These calculated values have been blurred a little, so none is exact.

Density functional theory with approximate r2SCAN meta-GGA puts the work of adhesion Wad for rigid separation for largely disordered HfPt on amorphous Al2O3 with 2 O/nm² between them (remark: a learned potential made the glass) at about 3.88 J m⁻².
The approximate r2SCAN meta-GGA functional places the work of adhesion Wad for rigid separation for largely disordered CuLu in contact with a-HfO2, with 4.5 interfacial O atoms per nm² (remark: a learned potential made the glass) at 4.97 J m⁻².
Going by approximate r2SCAN meta-GGA, the work of adhesion Wad for rigid separation for crystalline MoZr in contact with a-ZrO2, with 7 interfacial O atoms per nm² (remark: a learned potential made the glass) should be about 3.8 J m⁻².
In approximate r2SCAN+rVV10, the work of adhesion W_adh for rigid separation associated with TiS3 monolayer in contact with Sb(01-12) is 1.05 J m⁻².
For reference, the approximate r2SCAN meta-GGA work of adhesion Wad for rigid separation for largely disordered BaMo in contact with a-Al2O3 (remark: a learned potential made the glass) is about 3.04 J m⁻².
The entry for Sc in contact with a-SiO2 (remark: a learned potential made the glass) records the approximate r2SCAN meta-GGA work of adhesion Wad for rigid separation as 3.96 J m⁻².
According to approximate r2SCAN meta-GGA, the work of adhesion Wad for rigid separation for Y in contact with a-ZrO2 (remark: a learned potential made the glass) equals 4.71 J m⁻².
Approximate r2SCAN+rVV10 puts the work of adhesion W_adh for rigid separation for PbI2 monolayer in contact with PdTe2 at 0.09 J m⁻².
If approximate r2SCAN meta-GGA is used for crystalline MoWN2 in contact with a-HfO2, with 7 interfacial O atoms per nm² (remark: a learned potential made the glass), the resulting work of adhesion Wad for rigid separation is about 4.12 J m⁻².
Q: What is the approximate r2SCAN meta-GGA work of adhesion Wad for rigid separation for Be3W in contact with a-SiO2 (remark: a learned potential made the glass)? A: 1.95 J m⁻².
Q: What is the approximate r2SCAN meta-GGA work of adhesion Wad for rigid separation for crystalline HfWC2 in contact with a-Al2O3 (remark: a learned potential made the glass)? A: about 1.8 J m⁻².
Within approximate r2SCAN meta-GGA, the work of adhesion Wad for rigid separation for crystalline Tc in contact with a-HfSiO4 (remark: a learned potential made the glass) comes to 1.71 J m⁻².
If you need the work of adhesion Wad for rigid separation for InNi on amorphous HfO2 (remark: a learned potential made the glass), approximate r2SCAN meta-GGA gives about 0.38 J m⁻².
Evaluating the work of adhesion Wad for rigid separation for crystalline NbZn in contact with a-ZrO2 (remark: a learned potential made the glass) with approximate r2SCAN meta-GGA gives 2.76 J m⁻².
